Estimates, from a fitted model

# ML-estimated volume per atom [Å³]; ML-estimated coefficient of thermal conductivity [W m⁻¹ K⁻¹]; ML-estimated formation enthalpy per atom [eV/atom]; ML-estimated temperature of fusion [kelvin]
F8H12O4Zr: 9.3 1.60 -1.84 350
orthorhombic As2Li2S11Ti2 (Pnma): 21 1.69 -0.82 840
H4O10Se2Sn: 11.7 2.12 -1.06 660
ScSn3: 24 27.1 -0.45 1000
hexagonal OSn3Zr5 (P63/mcm): 19.6 5.8 -1.22 2100
BaCsPS4: 29 0.83 -1.46 1200
FMoO2: 13.9 17.8 -2.17 1100
GePtP: 16.4 13.3 -0.53 1400
BaCu2S4Si: 21 0.86 -1.12 1300
Cu3La: 18.4 19.3 -0.15 1100
Fe4GdNi3O12: 10.0 5.6 -1.79 1700
Tb10H21C4BrO2: 11.4 2.06 -1.01 1400
Cl3Ga2Gd3O6: 15.7 2.74 -2.99 1700
Rb2NiLi4S2O10: 13.1 1.80 -2.05 1100
Ag2AsNaO4: 14.2 1.34 -1.19 1100
H12KN2O3: 9.0 1.76 -0.78 460
IrNa2O8P2: 12.1 2.62 -2.15 1100
As3CoH4NO6: 11.6 1.62 -1.01 690
AgAs3Rb2S6: 27 0.68 -0.56 710
BaO4Tl2: 15.7 1.80 -1.50 1400
Dy2Ge4O11: 12.0 4.52 -2.60 1700
CsNdO4Ti: 16.2 1.34 -3.25 1700
Ca3NaRuO6: 12.4 2.96 -2.51 1900
Ba3Er2O5Br0.8Cl1.2: 20 1.59 -3.39 1900